Approximate values: calculated results with some random noise added.

[approximate PBE0] The transition level (1+/1-) above Ev for Zr on Si's site next to interstitial K in alpha-quartz SiO2 (P3221) (remark: the host may rearrange around Zr_Si–K_i(-1); Zr_Si–K_i(-1) may not be converged) is about 7.1 eV.
In this work, the binding energy of the complex (positive means attraction) for neutral pair from neutral constituents for a Ti-for-Si substitution neighboring a Cl-for-C substitution (Ti_Si–Cl_C) in 4H-SiC at the approximate HSE06 hybrid DFT level is about 1.3 eV.
Next is a vacant Ga site neighboring a Hf-for-In substitution (Va_Ga–Hf_In) in monoclinic InGaZnO4 (P2/m, alloy with ordered site occupancy) (remark: Hf_In–v_Ga(+2) can rearrange into a lower defect; the host may rearrange around Hf_In–v_Ga(+2); the host may rearrange around Hf_In–v_Ga(+1); Hf_In–v_Ga can rearrange into a lower defect), where approximate HSE06 hybrid DFT puts the double donor level (2+/1+) below Ec at 2.20 eV.
According to approximate r²SCAN with HSE06 band edges, the φBp for the CrB2–ZnTe(001) interface (remark: this method failed a lab check: a barrier's change between two contacts on one III–V crystal; this method failed a lab check: a barrier's change between two nitrides or other such compounds on Si or Ge) equals about 1.1 eV.
For a film of orthorhombic Ag2SeO4(111) on hexagonal CaIn2P2(0001), we find the approximate r²SCAN+rVV10 work of separation (WoS) to be 1.7 J/m^2.
Density functional theory with approximate r2SCAN meta-GGA puts the impurity-vacancy binding energy (positive for attraction) for Mo migration by the vacancy mechanism in Ag (Fm-3m, fcc, on Ag's site, paired with a vacancy of Ag) at 0.03 eV.
When In in place of Ge or Si at the interface of Si0.5Ge0.5 on Si(110) (1.19×10¹⁴ per cm²) (remark: the alloy is an ordered stand-in) is treated with approximate HSE06 hybrid DFT, the impurity energy in bulk Si0.5Ge0.5 relative to bulk silicon is -0.34 eV.
